Machine-learning estimates for real and hypothetical materials (not calculations).

| formula | space group | system | method | result |
|---|---|---|---|---|
| Rh3Ta2La | P4/mmm | - | ML-DFT (r2SCAN) | elastic tensor component C12 132 GPa |
| Ba3CoC3N3 | P63/m | at 300 K | ML-DFT (r2SCAN) | percent of heat-carrying phonon scattering due to four-phonon processes 15.6 |
| Ba2Mg6P5 | I4/mmm | - | ML-DFT (r2SCAN) | Im ε_inter at ħω = 2 eV 1.85 |
| Ba3Al3SbSi2O14 | P321 | (01-11) surface | ML-DFT (r2SCAN) | half the trace of the surface stress tensor (tensile positive) 0.02 N/m |